Estimated by a model fitted to DFT

alpha-quartz SiO<sub>2</sub> (P3<sub>2</sub>21, no. 154), carbon replacing oxygen complexed with scandium replacing silicon | estimated HSE06 | binding energy for (C<sub>O</sub>–Sc<sub>Si</sub>)<sup>0</sup> formed from C<sub>O</sub><sup>+</sup> + Sc<sub>Si</sub><sup>-</sup> (> 0 is attractive): 2.26 eV
α-Al2O3 (R-3c), interstitial Cu next to interstitial Na | surrogate HSE06 | binding energy for (Cu<sub>i</sub>–Na<sub>i</sub>)<sup>2-</sup> formed from Cu<sub>i</sub><sup>-</sup> + Na<sub>i</sub><sup>-</sup> (> 0 is attractive): 0.77 eV
cubic Y<sub>2</sub>O<sub>3</sub> (Ia-3, no. 206), cobalt diffusing interstitially, bixbyite, q = +2 | surrogate r2SCAN | migration barrier: 1.06 eV
2H-WSe2 (P63/mmc), Na on W's site next to Ta on W's site | surrogate HSE06 (remark: shallow levels aren't counted) | acceptor ionization energy (0/-): 0.43 eV
wurtzite AlN (P63mc), As on N's site next to S on N's site | ML-predicted HSE06 | binding energy for (As<sub>N</sub>–S<sub>N</sub>)<sup>2+</sup> formed from As<sub>N</sub><sup>+</sup> + S<sub>N</sub><sup>+</sup> (> 0 is attractive): -0.29 eV
hexagonal La<sub>2</sub>O<sub>3</sub>, silicon replacing oxygen complexed with interstitial cobalt | ML-HSE06 | binding energy for neutral defects (> 0 is attractive): 1.66 eV
zinc-blende CdTe (F-43m, no. 216), silver replacing cadmium complexed with interstitial oxygen | estimated HSE06 | binding energy for (Ag<sub>Cd</sub>–O<sub>i</sub>)<sup>-</sup> formed from Ag<sub>Cd</sub><sup>-</sup> + O<sub>i</sub><sup>0</sup> (> 0 is attractive): 0.05 eV
cubic Cu<sub>2</sub>O (Pn-3m, no. 224), molybdenum diffusing interstitially, cuprite, q = +2 | ML-predicted HSE06 | migration barrier: 0.81 eV
beta-Si3N4 (P63/m), Hf on Si's site next to interstitial Li | ML-HSE06 (remark: shallow levels aren't counted) | E(-/2-) - E<sub>VBM</sub>: 5.55 eV
tetragonal HfSiO<sub>4</sub> (I4<sub>1</sub>/amd, no. 141), magnesium replacing silicon complexed with phosphorus replacing silicon | estimated HSE06 | binding energy for (Mg<sub>Si</sub>–P<sub>Si</sub>)<sup>+</sup> formed from Mg<sub>Si</sub><sup>0</sup> + P<sub>Si</sub><sup>+</sup> (> 0 is attractive): 0.33 eV
tungstenite (WS<sub>2</sub>) (P6<sub>3</sub>/mmc, no. 194), carbon replacing sulfur complexed with interstitial beryllium | ML-estimated HSE06 | binding energy for (C<sub>S</sub>–Be<sub>i</sub>)<sup>0</sup> formed from C<sub>S</sub><sup>-</sup> + Be<sub>i</sub><sup>+</sup> (> 0 is attractive): 3.32 eV
c-BAs, arsenic on the boron site complexed with sulfur replacing arsenic | ML-estimated HSE06 | binding energy for (As<sub>B</sub>–S<sub>As</sub>)<sup>+</sup> formed from As<sub>B</sub><sup>0</sup> + S<sub>As</sub><sup>+</sup> (> 0 is attractive): 1.23 eV
bixbyite In2O3 (Ia-3), Mo on In's site next to Si on O's site | surrogate HSE06 | binding energy for (Mo<sub>In</sub>–Si<sub>O</sub>)<sup>7+</sup> formed from Mo<sub>In</sub><sup>3+</sup> + Si<sub>O</sub><sup>4+</sup> (> 0 is attractive): -3.07 eV
wurtzite GaN, beryllium replacing gallium complexed with niobium replacing gallium | ML-predicted HSE06 (remark: shallow levels aren't counted) | E(+/0) - E<sub>VBM</sub>: 2.56 eV
diamond cubic Si, interstitial carbon complexed with interstitial sodium | surrogate HSE06 | binding energy for (C<sub>i</sub>–Na<sub>i</sub>)<sup>+</sup> formed from C<sub>i</sub><sup>0</sup> + Na<sub>i</sub><sup>+</sup> (> 0 is attractive): 0.64 eV
tetragonal GeO<sub>2</sub> (P4<sub>2</sub>/mnm, no. 136), vacancy-assisted diffusion of substitutional calcium on germanium sites, rutile, q = -6 | ML-estimated r2SCAN | migration barrier: 2.46 eV
cubic InP (F-43m, no. 216), phosphorus on the indium site complexed with tantalum replacing indium | ML-HSE06 (remark: shallow levels aren't counted) | E(2+/+) - E<sub>VBM</sub>: 0.93 eV
h-BN (P63/mmc), Si on B's site next to interstitial Cr | ML-predicted HSE06 (remark: shallow levels aren't counted) | E(2+/+) - E<sub>VBM</sub>: 1.22 eV
zinc-blende GaP, arsenic replacing phosphorus complexed with zinc replacing gallium | surrogate HSE06 (remark: shallow levels aren't counted) | acceptor ionization energy (0/-): 0.12 eV
ZB GaAs, fluorine replacing arsenic complexed with silicon replacing gallium | ML-estimated HSE06 (remark: shallow levels aren't counted) | E(-/3-) - E<sub>VBM</sub>: 1.34 eV
zinc-blende Si<sub>0.5</sub>Ge<sub>0.5</sub>, lanthanum replacing germanium complexed with interstitial carbon, an ordered alloy | ML-HSE06 | binding energy for neutral defects (> 0 is attractive): 1.02 eV
β-Ga<sub>2</sub>O<sub>3</sub>, lithium replacing gallium complexed with interstitial nitrogen | ML-HSE06 | binding energy for (Li<sub>Ga</sub>–N<sub>i</sub>)<sup>2+</sup> formed from Li<sub>Ga</sub><sup>0</sup> + N<sub>i</sub><sup>2+</sup> (> 0 is attractive): 2.07 eV
2H-MoS<sub>2</sub> (P6<sub>3</sub>/mmc, no. 194), carbon replacing sulfur complexed with lanthanum replacing molybdenum | ML-estimated HSE06 (remark: shallow levels aren't counted) | E(+/0) - E<sub>VBM</sub>: 0.28 eV
monoclinic HfO2 (P21/c), Ta on Hf's site next to interstitial C | estimated HSE06 (remark: shallow levels aren't counted) | E<sub>CBM</sub> - E(+/-): 2.47 eV